Surrogate-model predictions

compound	theory	remark	interface separation energy [J/m²]
P6/mmm TiB2(10-11) on Fm-3m K2S(111)	ML-estimated r²SCAN+rVV10	this method failed a lab check: work of separation	0.44
film of L12 VRh₃(100) on cubic KMnF₃(100)	ML-estimated r²SCAN+rVV10	this method failed a lab check: work of separation	1.72